Values estimated by a neural network for materials that may not exist (not calculations)

ML-r²SCAN+rVV10 run on AlBr3 (space group P21/c) finished: average phonon frequency = 159 1/cm
ML-r²SCAN+rVV10 run on orthorhombic Cu3Ag4Au5Se9S2 (space group #31) finished: saturation magnetic polarisation J_s = 0.007 T
ML-DFT (r2SCAN) run on orthorhombic Ta4Sn5Pt (space group #47) finished: energy of formation including the spin-orbit interaction = -0.05 eV per atom
ML-DFT (r2SCAN) run on tetragonal PtPd2Al3 (space group #123) finished: v_m = 2.66 km/s
ML-r²SCAN+rVV10 with HSE06 band edges run on P6/mmm La10Si8O3(10-10)/Cmce BaB2Se6(001) stack (remark: this method failed a lab check) finished: E_F − E_v at the interface = 1.64 eV
ML-r²SCAN+U shifted to the HSE06 gap run on Li2BiCrCl8 (space group Cmmm) finished: RI at 589 nm = 2.01
ML-DFT (r2SCAN) run on KNaAsOF5 (space group Pna21) finished: stiffness matrix element C13 = 16 GPa
ML-r²SCAN+U shifted to the HSE06 gap run on tetragonal V5Zn5Bi2O17 (space group #119) finished: energy at which direct absorption first reaches 1 per micrometre = 2.14 eV
ML-DFT (r2SCAN) run on orthorhombic AlNb4Sc5 (space group #65) finished: maximum plasma energy ħω_p = 3.44 eV
ML-DFT (r2SCAN) run on Ag2Al2TeS3 (space group C2) finished: F_vib(1000 K) = -394 meV/atom
ML-r²SCAN+rVV10 shifted to the HSE06 gap run on orthorhombic CsMoTcO7 (space group #58) finished: V_d = 16.9
ML-DFT (r2SCAN) run on rhombohedral Ti8C4H (space group #166) finished: F_vib(1000 K) = -166 meV/atom
ML-DFT (r2SCAN) run on hexagonal Hf4Mn3Sc3Ni2 (space group #194) finished: total magnetic moment per atom = 0.002 Bohr magnetons per atom
ML-HSE06 + spin-orbit coupling run on In0.1875Al0.8125As0.125Sb0.875–GaSb heterointerface, pseudomorphic on GaSb(001) finished: predicted band gap E_g of GaSb = 0.585 eV
ML-r²SCAN+rVV10 run on orthorhombic LaBiPdS5 (space group #26) finished: stiffness matrix element C66 = 30.5 GPa
ML-GW (G₀W₀@r²SCAN) run on hexagonal ordered Ge0.2Si0.8C (space group #186) finished: predicted E_g^dir = 4.35 eV